Surrogate-model predictions

## 3C-SiC, substitutional tellurium on the carbon sublattice beside boron substituting for carbon
ML-HSE06 results
binding energy in the neutral charge state: 2.62 eV

## sinoite (Si2N2O), Cl on N's site next to Na on Si's site
ML-HSE06 results
remark: shallow levels aren't counted
ε(+1/0) referenced to the valence band edge: 1.91 eV

## B1 MgO, complex of a Ge atom occupying a Mg site and interstitial N
ML-estimated HSE06 results
energy lowering upon pairing, Ge_Mg(+2) + N_i(-1) → Ge_Mg–N_i(+1): 1.87 eV

## HfZrO4 (Pc), Br_O-W_Hf complex, an ordered alloy
estimated HSE06 results
charge-conserving binding energy for Br_O(+1) + W_Hf(0) → Br_O–W_Hf(+1): 0.39 eV

## w-AlN, C on Al's site next to interstitial Be
estimated HSE06 results
remark: shallow levels aren't counted
ε(-1/-2) − E_V: 4.82 eV

## monoclinic ZrO2, Mg substituting for Zr paired with Sn replacing a Zr atom
surrogate HSE06 results
binding energy (positive if they attract) (between neutral defects): 0.32 eV

## garnet Y3Al5O12, interstitially diffusing Ga with charge +1
ML-estimated HSE06 results
migration barrier: 0.7 eV

## wurtzite GaN, nearest-neighbour configuration of substitutional P on the Ga site and the Al-on-Ga substitution
surrogate HSE06 results
binding energy of the complex formed via Al_Ga(0) + P_Ga(0) → Al_Ga–P_Ga(0): 0.1 eV

## monoclinic HfO2, Si in place of one O atom next to a N interstitial
ML-estimated HSE06 results
charge-neutral pair binding energy: 3.45 eV

## bulk 2H-WS2, complex of substitutional Ga on the S sublattice and a Zn_W substitution
ML-estimated HSE06 results
remark: shallow levels aren't counted
transition level above valence band (0/-1): 0.55 eV

## zircon-type HfSiO4, Ti replacing a Hf atom beside Sc on the Si site
estimated HSE06 results
binding energy (positive if they attract) (Sc_Si(0) + Ti_Hf(0) → Sc_Si–Ti_Hf(0)): 0.53 eV

## β-Ga2O3, Sn_Ga substitutional defect directly beside the C-on-Ga substitution
ML-predicted HSE06 results
remark: shallow levels aren't counted
location of ε(+2/0) above the valence band edge: 3.82 eV

## β-Si3N4, Br on N's site next to Si on N's site
surrogate HSE06 results
remark: shallow levels aren't counted
ε(+3/+1) above the valence band maximum: 1.93 eV

## alpha-quartz SiO2, interstitial Fe as a nearest neighbour of Hf at a site normally held by Si
surrogate HSE06 results
remark: shallow levels aren't counted
thermodynamic charge transition level (+1/0) from the valence band: 4.14 eV

## zircon (ZrSiO4), nearest-neighbor pair of interstitial H and an Al atom occupying a Zr site
ML-estimated HSE06 results
remark: shallow levels aren't counted
transition level above valence band (+1/0): 0.31 eV

## zinc-blende InP, first-neighbour pair formed by Al on the In sublattice and one N atom in place of a host P atom
ML-predicted HSE06 results
E_B (neutral): 0 eV

## diamond cubic Si (Fd-3m), Fe_i interstitial beside platinum substituting for silicon
ML-HSE06 results
binding energy of the -1 complex: 0.91 eV

## diamond, complex of beryllium in place of one carbon atom and an extra, interstitial nitrogen atom
ML-predicted HSE06 results
remark: shallow levels aren't counted
transition level above valence band (+1/0): 1.46 eV

## wurtzite ZnO (P63mc), Ga_O-P_O complex
ML-predicted HSE06 results
binding energy with the Fermi level at the valence band's top: -0.12 eV

## α-Al2O3 (R-3c), Fe-on-Al substitution adjacent to an extra H atom between lattice sites
estimated HSE06 results
equilibrium binding energy at the conduction band's bottom: -0.2 eV

## zinc-blende GaP (F-43m), Si on Ga's site next to W on Ga's site
ML-predicted HSE06 results
binding energy in the neutral charge state: 0.76 eV

## cubic Y2O3 (Ia-3), C atom occupying an Y site next to interstitial Ni
ML-predicted HSE06 results
remark: shallow levels aren't counted
transition level above valence band (-1/-3): 4.43 eV

## bulk 2H-MoS2, La_Mo-Sb_Mo pair
ML-HSE06 results
energy lowering upon pairing, La_Mo(-1) + Sb_Mo(-1) → La_Mo–Sb_Mo(-2): -0.36 eV

## rhombohedral LaAlO3, Ti on the La sublattice with a single Ti atom replacing Al as its nearest neighbour
ML-estimated HSE06 results
binding energy of the pair in charge state +2: 0.11 eV

## ZnTe, Pt on interstitial sites carrying total charge +2, zinc-blende
ML-r2SCAN results
energy barrier for diffusion (excluding formation): 0.94 eV

## h-BN (P63/mmc), complex of O on the N site and an extra, interstitial Ni atom
ML-predicted HSE06 results
pair binding energy at total charge +1: 0.18 eV

## bixbyite In2O3, Mo substituting for In paired with a N atom at an interstitial site
ML-estimated HSE06 results
binding energy associated with Mo_In(+2) + N_i(0) → Mo_In–N_i(+2): 1.64 eV

## zinc-blende GaAs, Ti on the Ga sublattice paired with C occupying one As site at nearest-neighbour distance
ML-HSE06 results
remark: shallow levels aren't counted
0/-1 charge-state transition energy above the VBM: 0.98 eV

## wurtzite BeO, S_O + V_O complex [+2]
ML-estimated r2SCAN results
migration energy: 2.71 eV

## fluorite CeO2, interstitial chromium beside substitutional germanium on the cerium sublattice
ML-predicted HSE06 results
remark: shallow levels aren't counted
thermodynamic charge transition level (+2/+1) from the valence band: 2.51 eV

## GeO2, diffusing Br interstitials carrying total charge +3, α-quartz
ML-r2SCAN results
activation energy for migration: 1.13 eV

## zinc-blende ZnSe, Ta on the Zn site paired with a Zn vacancy [+1]
surrogate r2SCAN results
energy barrier for diffusion (excluding formation): 1.71 eV